{"compound": "amorphous silicon tungsten zinc lanthanum oxide (W/(Si+W+Zn+La) = 0.26, Zn/(Si+W+Zn+La) = 0.16, La/(Si+W+Zn+La) = 0.13)", "method": "ML-r2SCAN+rVV10", "remark": "a learned potential made the glass", "volumetric mass density [g/cc]": 4.42}
{"compound": "Cd2PaVS6", "space_group": "R3", "method": "ML-r²SCAN", "estimated band gap Eg [eV]": 0.52}
{"compound": "amorphous zinc germanium zirconium tin oxide (Ge/(Zn+Ge+Zr+Sn) = 0.28, Zr/(Zn+Ge+Zr+Sn) = 0.18, Sn/(Zn+Ge+Zr+Sn) = 0.09)", "method": "ML-r2SCAN+rVV10", "remark": "a learned potential made the glass", "volumetric mass density [g/cc]": 5.33}
{"compound": "tetragonal ordered Mg0.25Hg0.75Se", "space_group": "I-42m, #121", "system": "Hg_i defect", "method": "ML-r2SCAN with HSE06 band edges", "remark": "further charges may be stable", "E(+/0) - E_VBM [eV]": 0.79}
{"compound": "Aea2 Si2CN4(100) on Ibam Ba2ZnSb2(010)", "method": "ML-r2SCAN+rVV10 with HSE06 band edges", "valence band offset of the film with respect to the substrate [eV]": -2.88}
{"compound": "Ti6O(0001) on TiO2(100) [P42/mnm]", "method": "ML-r2SCAN+rVV10", "remark": "this method failed a lab check", "W_sep [J m⁻²]": 3.38}
{"compound": "tetragonal Bi2 Mn1 O4", "space_group": "P42/mbc, #135", "system": "Va_O^0 defect, O-rich growth conditions", "method": "ML-r2SCAN+U", "ΔEf [eV]": 3.52}
{"compound": "WSe2(0001) on cubic PbTiO3(110), fit 2", "method": "ML-r2SCAN+rVV10 with HSE06 band edges", "valence band offset of the film with respect to the substrate [eV]": 1.22}
{"compound": "monoclinic Ho5 Ir2 La3 Ni12 Sc3", "space_group": "Pm, #6", "method": "ML-r²SCAN", "free-carrier plasma frequency [eV]": 2.43}
{"compound": "rhombohedral Co2 Cu4 Ga1 In5 Ti2", "space_group": "R3m, #160", "method": "ML-r²SCAN", "E_f [eV per atom]": -0.10}
{"compound": "orthorhombic B12 Ca1 Co4 Gd1", "space_group": "Pmm2, #25", "method": "ML-r²SCAN", "K0 [GPa]": 218}
{"compound": "trigonal Cu1 Li5 O3", "space_group": "P3m1, #156", "system": "(01-11) face", "method": "an ML model of the study of adsorption in HSE06 (starting from r2SCAN+rVV10's structures)", "energy of oxygen adsorption with the Heyd–Scuseria–Ernzerhof (HSE06) functional [eV]": 1.47}